Estimates, from a fitted model

For each compound: ML-estimated Debye temperature [K]; ML-estimated melting point T_m [K]; ML-estimated thermal conductivity k [W/(cm K)]; ML-estimated atomic volume [Å³ per atom]
PrGaFe: 242 1240 0.0375 20.4
YRu2: 263 2009 0.138 17.71
hexagonal VSe0.69S1.31 (space group P63/mmc): 265 1225 0.0310 18.25
Gd2Pb: 180 1755 0.0312 29.6
LuB4Ni4: 510 1751 0.220 9.91
TbOs3Si2: 349 2350 0.106 15.76
Bi1.26Pb0.74Rh: 165 929 0.088 23.5
TbMn4Al8 (space group I4/mmm): 493 1558 0.134 15.38
Ba2LiInSi2: 249 1197 0.0133 27.9
monoclinic MgCu2H4S2O8 (space group P21/c): 394 714 0.0168 10.37
HfBNi2: 378 1751 0.162 11.76
Au2N: 140 904 0.060 17.32
cubic Nb13Si22Ag50 (space group Im-3): 270 1244 0.135 16.38
Bi3Pb10I3O13: 159 1100 0.0087 21.7
Nb3AlPt4: 295 2025 0.169 15.76
cubic Lu2Te3 (space group Ia-3): 181 1849 0.0214 32.6
C2Ir2V: 354 1790 0.155 11.03
Hg2Ir0.1Os1.9O7: 255 1232 0.0259 13.05
Cr0.84Fe1.16As: 350 1329 0.0376 12.99
trigonal Ag0.3Te2Pt0.7 (space group P-3m1): 194 1163 0.103 25.3
HfSb: 254 1971 0.132 23.3
NNi2In: 328 1267 0.280 12.01
Na3P0.9Si0.1 (space group P63/mmc): 344 1053 0.0163 23.8
BaAg2Sb2: 191 1243 0.148 26.7
NbCo2B2: 611 1997 0.287 9.75
Cs4Zn7As6O24: 266 1224 0.0188 16.77
Ba2Cu2Rb(SeO)2: 222 1310 0.0125 21.8
Li6WP4: 364 1208 0.0337 16.50
GeMo: 483 1830 0.103 15.20
ScB2C2: 827 2483 0.56 9.22
orthorhombic CeTmCuSe3 (space group Cmcm): 232 1606 0.0113 23.7
Nd3Pd6Mg5: 210 1247 0.208 20.4